At the ML-HSE06 hybrid DFT level, a (0 1 1)-oriented surface of Sr$_{5}$Mo$_{3}$O$_{14}$ (space group P$\bar{1}$) (from the bulk band edges) shows an ionization potential of 6.88 eV. At the ML-HSE06 hybrid DFT level, a (1 1 0)-oriented surface of BaAu$_{2}$O$_{4}$ (space group I4$_{1}$/a) (from the bulk band edges) shows an ionization potential of 6.25 eV.